Surrogate-model predictions

cubic Pd3Sn(100)/orthorhombic perovskite SrNbO3(010) interface by ML-estimated r2SCAN+rVV10 => ideal work of separation 2.69 J/m2